Sc2ZnSe4 in C2/m, Se vacancy, in the growth that favours it most; ML-r²SCAN+rVV10 with HSE06 band edges (remark: further charges may be stable); midgap formation energy 1.59 eV
Cs3TlI4 in No. 13; ML-r²SCAN+rVV10; average electron effective mass 0.69 m0
Sr3Al2N4 in Pnnm; ML-r²SCAN; mh* 1.88 m0
ZrCu2Sn2As2O14 in No. 2; ML-r²SCAN+rVV10; average electron effective mass 7.4 m0